Predictions of a model fitted to DFT for real and hypothetical materials.

Task: estimate the ML-r2SCAN result for monoclinic Sn4Se7 [C2, No. 5].
Answer: estimated minimum vertical band gap in the presence of SOC 0.89 eV

Q: What does ML-HSE06 give for orthorhombic Nb3BiO9 [C2221, No. 20]?
A: The estimated minimum vertical band gap in the presence of SOC is 3.70 eV.

Task: estimate the ML-r2SCAN+rVV10 result for monoclinic Sn2NaBa8SbBr12 [C2/m, No. 12].
Answer: estimated minimum vertical band gap in the presence of SOC 0.96 eV

Q: What does ML-HSE06 give for AsSeCl [P3m1]?
A: The estimated minimum vertical band gap in the presence of SOC is 1.87 eV.

Q: What does ML-HSE06 give for monoclinic UCr2K2Te6 [C2/m, No. 12]?
A: The estimated minimum vertical band gap in the presence of SOC is 0.96 eV.

Q: What does ML-r2SCAN give for monoclinic BiHg2CsF6 [P21/c, No. 14]?
A: The estimated minimum vertical band gap in the presence of SOC is 3.09 eV.

Q: What does ML-r2SCAN+rVV10 give for monoclinic MgYCaLiS4 [P2/m, No. 10]?
A: The estimated minimum vertical band gap in the presence of SOC is 2.18 eV.

Q: What does ML-HSE06 give for triclinic Sn6In4Al3BS18 [P-1, No. 2]?
A: The estimated minimum vertical band gap in the presence of SOC is 2.11 eV.

Task: estimate the ML-r2SCAN+rVV10 result for orthorhombic SrRb2AgBr5 [Cmc21, No. 36].
Answer: estimated minimum vertical band gap in the presence of SOC 3.03 eV

Q: What does ML-r2SCAN+rVV10 give for orthorhombic ReTlCl4 [Cmcm, No. 63]?
A: The estimated minimum vertical band gap in the presence of SOC is 0.75 eV.

Task: estimate the ML-r2SCAN+rVV10 result for rhombohedral HfBa3HSe5O [R-3m, No. 166].
Answer: estimated minimum vertical band gap in the presence of SOC 0.64 eV

Q: What does ML-HSE06 give for AgSbSi2O7 [P21/c]?
A: The estimated minimum vertical band gap in the presence of SOC is 3.76 eV.

Q: What does ML-HSE06 give for monoclinic MnBaI4 [C2/m, No. 12]?
A: The estimated minimum vertical band gap in the presence of SOC is 3.65 eV.

Task: estimate the ML-r2SCAN+rVV10 result for orthorhombic ordered Zn0.5Cd0.5O [Pnma, No. 62].
Answer: estimated minimum vertical band gap in the presence of SOC 0.55 eV

Task: estimate the ML-r2SCAN result for Y2Rh4O9 [C2].
Answer: estimated minimum vertical band gap in the presence of SOC 1.20 eV

Q: What does ML-r2SCAN+rVV10 give for monoclinic RbN2H6Cl [C2/c, No. 15]?
A: The estimated minimum vertical band gap in the presence of SOC is 5.00 eV.